Values estimated by a neural network for known or invented materials.

The (11-20) surface of hexagonal Ni<sub>19</sub>Lu<sub>5</sub>B<sub>6</sub> in P6/mmm, No. 191 was studied in ML-RPBE, where its RPBE adsorption energy of OOH equals 1.95 eV. Within an ML model of the study of adsorption in HSE06 (starting from r²SCAN's structures), the (10-12) surface of hexagonal CuBaO<sub>2</sub> in P6<sub>3</sub>/mmc, No. 194 is found to have a DFT-HSE06 adsorption energy of atomic oxygen of 2.27 eV. Within ML-DFT (r2SCAN), the (111) surface of Ti2AgAu in P4mm is found to have a ΔE_Cl* (r2SCAN) of -2.63 eV. The (211) surface of Hf2ZrCa2 in P4/mbm was studied in an ML model of the study of adsorption in HSE06+D4 (starting from r²SCAN's structures), where its E<sub>ads</sub>(O) from HSE06+D4 equals -3.62 eV. The (103) surface of CuAg2Au in P4mm was studied in ML-BEEF-vdW, on RPBE's structures, where its S adsorption energy (BEEF-vdW) equals -0.87 eV. Within ML-DFT (r2SCAN), the (211) surface of cubic NiTe<sub>2</sub> in Pa-3, No. 205 is found to have a ΔE_H* (r2SCAN) of 0.16 eV. Within ML-RPBE, the (110) surface of monoclinic In<sub>2</sub>Tl<sub>2</sub>CuPd<sub>2</sub>NiBa<sub>2</sub> in C2, No. 5 is found to have a DFT-RPBE adsorption energy E<sub>ads</sub> of O of -0.35 eV. Within an ML model of the study of adsorption in HSE06+D4 (starting from r²SCAN's structures), the (110) surface of tetragonal Pt<sub>4</sub>Co<sub>5</sub>Si in P4/mmm, No. 123 is found to have an E<sub>ads</sub>(O) from HSE06+D4 of -0.13 eV. Within ML-RPBE, the (100) surface of tetragonal Rh<sub>5</sub>Pd<sub>5</sub>Ga<sub>6</sub>Mg<sub>4</sub>Th<sub>5</sub> in P4/nmm, No. 129 is found to have a DFT-RPBE adsorption energy E<sub>ads</sub> of C of 2.27 eV. The (110) surface of SrPb3S4 in Pm-3m was studied in an ML model of the study of adsorption in HSE06 (starting from r²SCAN+rVV10's structures), where its CO adsorption energy (HSE06) equals -0.11 eV. The (001) surface of orthorhombic Ga<sub>3</sub>Fe<sub>3</sub>Mn<sub>2</sub> in Pmmm, No. 47 was studied in ML-RPBE, where its RPBE adsorption energy of CH<sub>3</sub> equals 0.96 eV. Within ML-DFT (r2SCAN), the (001) surface of Zr4Li3As8 in P-4m2 is found to have a ΔE_H* (r2SCAN) of -0.17 eV. The (001) surface of tetragonal Rh<sub>5</sub>Sr<sub>6</sub> in I4/mmm, No. 139 was studied in an ML model of the study of adsorption in HSE06 (starting from r²SCAN's structures), where its DFT-HSE06 adsorption energy of atomic fluorine equals -2.36 eV. The (11-1) surface of monoclinic OsY<sub>2</sub>O<sub>6</sub> in C2/m, No. 12 was studied in ML-RPBE, where its DFT-RPBE adsorption energy E<sub>ads</sub> of O equals 2.46 eV. Within an ML model of the study of adsorption in HSE06+D4 (starting from r²SCAN's structures), the (10-1) surface of monoclinic Ca<sub>2</sub>TeO<sub>5</sub> in C2/c, No. 15 is found to have an E<sub>ads</sub>(H) from HSE06+D4 of -1.24 eV. Within ML-DFT (r2SCAN), the (100) surface of orthorhombic Ir<sub>6</sub>Sn<sub>3</sub>Cu<sub>6</sub>Sr<sub>2</sub> in Fmm2, No. 42 is found to have a CH<sub>3</sub> adsorption energy (r2SCAN) of 0.19 eV. Within an ML model of the study of adsorption in HSE06+D4 (starting from r²SCAN's structures), the (100) surface of Zr4NpGe in P4/mcc is found to have an E<sub>ads</sub> of NH<sub>3</sub> (HSE06+D4) of -1.25 eV. Within ML-RPBE, the (0001) surface of Li6Cd3Ni11Sb7 in R-3m is found to have a DFT-RPBE adsorption energy E<sub>ads</sub> of O of 0.16 eV. The (100) surface of orthorhombic SnGaSr<sub>2</sub> in Amm2, No. 38 was studied in an ML model of the study of adsorption in HSE06 (starting from r²SCAN's structures), where its OH adsorption energy (HSE06) equals -1.94 eV. The (111) surface of orthorhombic Cr<sub>35</sub>Al<sub>14</sub>Zr<sub>5</sub>Hf<sub>2</sub>C<sub>24</sub> in Amm2, No. 38 was studied in ML-RPBE, where its RPBE adsorption energy of NH<sub>2</sub> equals -0.97 eV. Within an ML model of the study of adsorption in HSE06+D4 (starting from r²SCAN's structures), the (01-1) surface of triclinic AlLa<sub>9</sub>Ge<sub>3</sub>S<sub>21</sub> in P-1, No. 2 is found to have an E<sub>ads</sub>(H) from HSE06+D4 of 0.40 eV. Within ML-RPBE, the (10-10) surface of hexagonal Sn<sub>4</sub>Te<sub>8</sub>Ir<sub>9</sub>Os<sub>3</sub> in P6<sub>3</sub>/mmc, No. 194 is found to have a DFT-RPBE adsorption energy E<sub>ads</sub> of H of -0.56 eV. Within an ML model of the study of adsorption in HSE06+D4 (starting from r²SCAN's structures), the (010) surface of orthorhombic PtMgO<sub>4</sub> in Cmmm, No. 65 is found to have an E<sub>ads</sub> of CO (HSE06+D4) of -1.05 eV. The (100) surface of cubic IrZr<sub>3</sub>ThN<sub>3</sub> in Pm-3m, No. 221 was studied in ML-RPBE, where its DFT-RPBE adsorption energy E<sub>ads</sub> of C equals 1.88 eV.